We used a machine-learned model to estimate what the named method would give for every value below; these are not calculations or measurements. Some random noise has been added.

If you need the best-site segregation energy (interface minus semiconductor interior) for S on a host lattice site placed at the PdGe-on-Si(001) interface (remark: an idealized interface), ML-r2SCAN gives -2.4 eV.
Using ML-HSE06, we find that the binding energy of the complex for neutral defects (energy released on pairing) for a vacancy of O next to Ti on Ce's site in ceria (CeO2) (Fm-3m) is 1.1 eV.
What does ML-r2SCAN+rVV10 give for the relaxed work of separation of the Ag(111)/Ni2Si(210) stack with 2.4 atoms of Mg per square nanometre between the layers (remark: this method has passed no lab check, and failed one on pairs that react)? 2.2 J/m2.
ML-HSE06 binding energy (neutral pair from neutral constituents, positive if bound) for vanadium on Ge's site next to interstitial W in diamond-cubic Ge (Fd-3m): 2.4 eV.
